Q: What does ML-r²SCAN+rVV10 give for B₉₁H₉ glass (2.259 g/cm3) (remark: a learned potential made the glass)?
A: The energy of formation ΔEf is 0.21 eV per atom.

Task: estimate the ML-r²SCAN+rVV10 result for amorphous Ni72In28 oxide (remark: a learned potential made the glass).
Answer: energy of formation ΔEf -1.53 eV per atom

Q: What does ML-r²SCAN+rVV10 give for Si₀.₆₉Zr₀.₂₅Ca₀.₀₆O₁.₃₆N₀.₃₈ glass (remark: a learned potential made the glass)?
A: The energy of formation ΔEf is -2.68 eV per atom.

Task: estimate the ML-r²SCAN+rVV10 result for amorphous P17S66Se17 (remark: a learned potential made the glass).
Answer: energy of formation ΔEf -0.02 eV per atom

Task: estimate the ML-r²SCAN+rVV10 result for (Bi₂O₃)₀.₆₆(Al₂O₃)₀.₂₂₆(GeO₂)₀.₁₁₃ glass (remark: a learned potential made the glass).
Answer: energy of formation ΔEf -1.77 eV per atom

Task: estimate the ML-r²SCAN+rVV10 result for (ZnO)₀.₅₆(TiO₂)₀.₂₆(SiO₂)₀.₁₈ glass (remark: a learned potential made the glass).
Answer: energy of formation ΔEf -2.42 eV per atom

Q: What does ML-r²SCAN+rVV10 give for amorphous B38N57C5 at 3.114 g/cm³ (remark: a learned potential made the glass)?
A: The energy of formation ΔEf is -0.87 eV per atom.

Q: What does ML-r²SCAN+rVV10 give for Ge₂₅As₄₉Te₁₉Se₇ glass (at.%) (remark: a learned potential made the glass)?
A: The energy of formation ΔEf is 0.07 eV per atom.

Task: estimate the ML-r²SCAN+rVV10 result for amorphous Al40Si37Mg23 oxide (remark: a learned potential made the glass).
Answer: energy of formation ΔEf -3.06 eV per atom

Task: estimate the ML-r²SCAN+rVV10 result for Si₄₈H₃₃N₁₉ glass (2.353 g/cm3) (remark: a learned potential made the glass).
Answer: energy of formation ΔEf -0.20 eV per atom

Task: estimate the ML-r2SCAN result for amorphous Ta65Si35 (remark: a learned potential made the glass).
Answer: energy of formation ΔEf -0.29 eV per atom

Task: estimate the ML-r2SCAN result for glassy Zr₇₃Al₁₅Ti₁₂ (at.%) (remark: a learned potential made the glass).
Answer: energy of formation ΔEf -0.02 eV per atom